At the ML-HSE06 with spin–orbit coupling level, GaSb/In0.25Al0.75Sb on ZnTe(001) (remark: this method failed a lab check) shows an electron barrier from the first layer into the second of 0.32 eV. According to ML-HSE06 with spin–orbit coupling, ZnS0.25Te0.75/Cd0.75Mg0.25Se on InP(001) (remark: this method failed a lab check) has an electron barrier from the first layer into the second of -0.88 eV. According to ML-HSE06 with spin–orbit coupling, the interface of In<sub>x</sub>Ga<sub>1−x</sub>P (x = 0.9375) with Zn<sub>0.3125</sub>Mg<sub>0.6875</sub>S<sub>0.25</sub>Se<sub>0.75</sub> on a (110) InP substrate (remark: this method failed a lab check) has an electron barrier from the first layer into the second of 0.52 eV. According to ML-HSE06 with spin–orbit coupling, the interface of AlAs<sub>1−x</sub>P<sub>x</sub> (x = 0.3125) with ZnS<sub>1−x</sub>Te<sub>x</sub> (x = 0.5625) on a (110) GaAs substrate (remark: this method failed a lab check) has an electron barrier from the first layer into the second of 0.31 eV. According to ML-HSE06 with spin–orbit coupling, the interface of Hg<sub>0.0625</sub>Cd<sub>0.9375</sub>S<sub>0.3125</sub>Se<sub>0.5</sub>Te<sub>0.1875</sub> with Zn<sub>x</sub>Cd<sub>1−x</sub>Se (x = 0.4375) on a (001) ZnTe substrate (remark: this method failed a lab check) has an electron barrier from the first layer into the second of 0.25 eV. At the ML-HSE06 with spin–orbit coupling level, the interface of In<sub>0.25</sub>Ga<sub>0.75</sub>As<sub>0.6875</sub>Sb<sub>0.3125</sub> with In<sub>x</sub>Ga<sub>1−x</sub>As (x = 0.4375) on a (001) InP substrate (remark: this method failed a lab check) shows an electron barrier from the first layer into the second of -0.19 eV. According to ML-HSE06 with spin–orbit coupling, the interface of In<sub>x</sub>Ga<sub>1−x</sub>As (x = 0.625) with In<sub>x</sub>Al<sub>1−x</sub>As (x = 0.3125) on a (110) Ge substrate (remark: this method failed a lab check) has an electron barrier from the first layer into the second of 0.53 eV. According to ML-HSE06 with spin–orbit coupling, GaAs0.875P0.125/Al0.875Ga0.125As0.4375P0.5625 on GaAs(110) (remark: this method failed a lab check) has an electron barrier from the first layer into the second of -0.05 eV.